Surrogate-model predictions

With ML-estimated r2SCAN+rVV10, we obtain for Fd-3m ScNi2(110) on Pm-3m Pd3Sn(111) an interface separation energy of 3.45 J m⁻². With ML-estimated r2SCAN+rVV10, we obtain for rhombohedral Ga2O3(01-12) deposited on α-Cr2O3(01-12) an interface separation energy of 3.58 J m⁻². With ML-estimated r2SCAN+rVV10, we obtain for rhombohedral Bi(01-12) deposited on orthorhombic Ag2BaSnSe4(001) (remark: this method failed a lab check: work of separation) an interface separation energy of 0.34 J m⁻². With ML-estimated r2SCAN+rVV10, we obtain for Fm-3m NaBr(100) on Pm-3m CsAu(110) an interface separation energy of 0.32 J m⁻².